Neither calculated nor measured, every value below is a machine-learned model's estimate of what the named method would find. Some random noise has been added.

Turning to the (Bi_O–Au_i) defect complex in bixbyite In2O3, the ML-predicted HSE06 binding energy (positive if they attract) (between neutral defects) amounts to 0.19 eV.
Method: ML-predicted HSE06; property: pairing energy (neutral defects, energy released on pairing); structure: a complex of tellurium on the phosphorus site and the niobium interstitial (Te_P–Nbᵢ) in zincblende InP; value: about -0.16 eV.
Using ML-predicted HSE06, we find that the binding energy (positive if they attract) (between neutral defects) for a complex of interstitial copper and a zinc substitutional on molybdenum (Cuᵢ–Zn_Mo) in 2H-MoS₂ is about 1.38 eV.
With the ML-predicted HSE06 functional, the pair binding energy (neutral pair from neutral constituents, > 0 is attractive) for a Sc–Y defect pair (Sc_{i}–Y_{Ti}) in anatase TiO2 works out to 4.01 eV.
The entry for the Ti-As pair (TiSi–AsO) in zircon (ZrSiO₄) records the ML-predicted HSE06 E_bind for neutral pair from neutral constituents (positive = bound) as -0.5 eV.
The binding energy (energy cost of separating the pair) for neutral defects that ML-predicted HSE06 assigns to S on Te's site next to Sn on Zn's site in ZnTe (F-43m) is 0.33 eV.
Note that the ML-predicted HSE06 binding energy (positive if they attract) (between neutral defects) for the F_S–H_i center in 2H-molybdenum disulfide is 1.17 eV.
